| Formula | Space group | Case | Theory | Result |
|---|---|---|---|---|
| rhombohedral K2Sr3ThP16 | No. 146 | at 300 kelvin | ML-r²SCAN | lattice thermal conductivity without isotope scattering 0.52 W/(m·K) |
| orthorhombic ZnSc2S4 | No. 62 | - | ML-r2SCAN+rVV10 | isotopically pure average lattice thermal conductivity at 300 K (r2SCAN, BTE) 5.9 W/(m·K) |
| Y3Zn2CdRh3O12 | P1 | at 300 K | ML-r²SCAN | lattice thermal conductivity without isotope scattering 5.6 W/(m·K) |
| cubic double perovskite Ba2GdNbO6 | - | at 300 kelvin | ML-r²SCAN | lattice thermal conductivity without isotope scattering 2.69 W/(m·K) |
| monoclinic BiCuSe2 | No. 9 | at 300 kelvin | ML-r2SCAN+rVV10 | lattice thermal conductivity without isotope scattering 1.05 W/(m·K) |
| triclinic CuMgV2O7 | No. 2 | at 300 kelvin | ML-r²SCAN | lattice thermal conductivity without isotope scattering 3.6 W/(m·K) |
| Ta2Al2CoBiO9 | Pmmn | temperature: 300 | ML-r²SCAN | isotopically pure average lattice thermal conductivity at 300 K (r2SCAN, BTE) 4.8 W/(m·K) |
| tetragonal ScInHfS5 | No. 141 | at 300 kelvin | ML-r²SCAN | lattice thermal conductivity without isotope scattering 4.0 W/(m·K) |
| trigonal Be3P2 | No. 164 | at 300 kelvin | ML-r²SCAN | lattice thermal conductivity without isotope scattering 14.0 W/(m·K) |
| Be2TlSi8Bi3O24 | R-3c | temperature: 300 | ML-r²SCAN | isotopically pure average lattice thermal conductivity at 300 K (r2SCAN, BTE) 2.23 W/(m·K) |
| monoclinic Zr3In2Ga4O15 | No. 8 | at 300 kelvin | ML-r²SCAN | lattice thermal conductivity without isotope scattering 4.7 W/(m·K) |
| monoclinic Cs3LaPu2S6 | No. 12 | - | ML-r²SCAN | isotopically pure average lattice thermal conductivity at 300 K (r2SCAN, BTE) 2.03 W/(m·K) |